Provenance: each value below was estimated by a machine-learned model emulating the named method, and none was calculated or measured. Some random noise has been added.

The defect-pair binding energy (all species neutral, positive for attraction) for substitutional Ga on the Mo site with substitutional Mg on the Mo site as its nearest neighbour in bulk 2H-MoS2, according to ML-predicted HSE06, is about 1.1 eV.
The ML-predicted r2SCAN prediction for the interfacial segregation energy (energy at the preferred interface site, taking the semiconductor interior as zero) of an interface between ZrMo2 and Si(110) containing substitutional Se (remark: an idealized interface) is -2.7 eV.
Estimated bulk-to-interface transfer energy (dopant energy at the best interface site minus that in the semiconductor) for a substitutional N atom located at the Ge(110)/NiSi boundary (remark: an idealized interface) (ML-predicted r2SCAN): about -1.5 eV.
Based on ML-predicted r2SCAN, the dopant segregation energy (positive if the dopant prefers the semiconductor interior to every interface site) for an extra O atom between lattice sites placed at the Os-on-Si(001) interface (remark: an idealized interface) is estimated at -1.2 eV.
For the first-neighbour pair formed by Cd on the Ge sublattice and a single Be atom replacing Ge in SiGe, ordered as zinc blende (the real alloy is random) (remark: all defects neutral), ML-predicted HSE06 gives the pair binding energy as 1.2 eV.
Density functional theory with ML-predicted HSE06 puts the neutral-pair binding energy (positive when the pair is more stable than its separate neutral parts) for the nearest-neighbour pair of a single H interstitial and the C interstitial in SiGe at 2.3 eV.
Within ML-predicted r2SCAN, the interface segregation energy (lowest-energy interface site minus semiconductor bulk site) for one Mn atom in an interstitial position at the SiGe(001) face beneath a layer of Li (bcc) (remark: an idealized interface) comes to -0.9 eV.
Question: For a pair of adjacent defects in SiGe (F-43m) comprising the Cu-on-Si substitution and Cd substituting for Si, what is the neutral-state binding energy in ML-predicted HSE06? Answer: 0.4 eV.
The entry for anatase TiO2 with Br occupying one O site sitting right next to the Sb_O substitutional defect records the ML-predicted HSE06 binding energy (separated minus paired, all defects neutral) as 2.5 eV.
Estimated relaxed interfacial work of separation for the Re(0001)/MoC(10-10) (tungsten carbide structure) boundary decorated with N at a dose of 1.1e15 cm^-2 (remark: not checked against measurements) (ML-predicted r2SCAN): 2.6 J/m².
For one Mn atom in an interstitial position at the interface of Ge(111) with an overlayer of Pt3Si (remark: an idealized interface), ML-predicted r2SCAN gives the segregation energy (negative when the best interface site is more stable than a site inside the semiconductor) as -3.1 eV.
In this work, the interfacial work of separation (both surfaces relaxed, impurity retained by the one that binds it more strongly) for Ta(110) deposited over S impurities at 7.5e14 cm⁻² on AlN(11-20) (wurtzite structure) (remark: this method failed its lab check) at the ML-predicted r2SCAN+rVV10 level is about 0.5 J/m².
Our ML-predicted r2SCAN estimate of the minimum segregation energy (interface minus semiconductor interior, at the most favourable site) for one Ti atom in an interstitial position at the Si(110) face beneath a layer of HfGe (remark: an idealized interface) is about -2.6 eV.
